Machine-learning estimates for possibly hypothetical materials (not calculations):

- RaIn<sub>4</sub>Se<sub>7</sub> (Pmn2<sub>1</sub>), In/Se site exchange, charge: 0: ML-r²SCAN+rVV10 energy to exchange two nearby atoms 3.23 eV
- KNaGeF<sub>6</sub> (Pnma), Na/Ge site exchange, charge: 0: ML-r²SCAN+rVV10 energy to exchange two nearby atoms 3.15 eV
- LaRh2Si2 (P4/nmm), Rh and Si on each other's sites, charge: 0: ML-r2SCAN meta-GGA energy to exchange two nearby atoms 1.44 eV
- LaAg5In2 (Pnma), La and In on each other's sites, charge: 0: ML-r2SCAN meta-GGA energy to exchange two nearby atoms 1.07 eV
- Ni<sub>4</sub>P<sub>6</sub>N<sub>12</sub>S (I-43m), N/S site exchange, charge: 0: ML-r2SCAN meta-GGA energy to exchange two nearby atoms 4.46 eV
- BaSi(PO<sub>4</sub>)<sub>2</sub> (R-3m), P/Si site exchange, charge: 0: ML-r2SCAN meta-GGA energy to exchange two nearby atoms 2.57 eV
- FeSi<sub>2</sub> (Fm-3m), Fe/Si site exchange, charge: 0: ML-r2SCAN meta-GGA energy to exchange two nearby atoms 2.25 eV
- CdZnO2 (P3m1), Cd and Zn on each other's sites, charge: 0: ML-r2SCAN meta-GGA energy to exchange two nearby atoms -0.18 eV